| crystal | space group | system | functional | result |
|---|---|---|---|---|
| AuAs2P | No. 122 | (103) slab | ML-r²SCAN+rVV10 | surface energy σ 0.44 J/m^2 |
| single-layer BiOI/Sn(101) interface | - | - | ML-r²SCAN+rVV10 | work of separation without relaxation 0.27 J/m^2 |